Estimates for ideal, clean interfaces

We ran ML-predicted r2SCAN+rVV10 on P63/mcm Y5Si3(10-10) on F-43m InAs(110) (remark: this method failed a lab check: work of separation) and found that its work per unit area to separate the interface into two free surfaces is 1.94 J/m².
We ran ML-predicted r2SCAN+rVV10 on tetragonal cobalt distannide (110) on monoclinic yttrium disilicate (010) (remark: this method failed a lab check: work of separation) and found that its work per unit area to separate the interface into two free surfaces is 0.91 J/m².
We ran ML-predicted r2SCAN+rVV10 on Immm V3B4(001) on C2/m AlWO4(20-1) (remark: this method failed a lab check: work of separation) and found that its work per unit area to separate the interface into two free surfaces is 2.12 J/m².
We ran ML-predicted r2SCAN+rVV10 on half-Heusler LiAlGe(110) on matlockite-type neodymium oxychloride (001) and found that its work per unit area to separate the interface into two free surfaces is 0.46 J/m².